Surrogate-model predictions

bixbyite indium oxide in Ia-3, Be_{In}–Cl_{O} center / ML-predicted HSE06 / binding energy (positive if they attract) (Be_In(0) + Cl_O(+1) → Be_In–Cl_O(+1)): 0.88 eV
ZnO (zinc oxide), C_{Zn}–N_{O} center / ML-predicted HSE06 / binding energy (positive if they attract) (C_Zn(+2) + N_O(+2) → C_Zn–N_O(+4)): 1.25 eV
4H-silicon carbide, Al_{C}–O_{i} center / estimated HSE06 (remark: shallow levels aren't counted) / transition level above valence band (-1/-3): 3.08 eV
orthorhombic nickel monosilicide, diffusion of nickel-site germanium via nickel vacancies / ML-estimated r2SCAN / migration barrier: 2.39 eV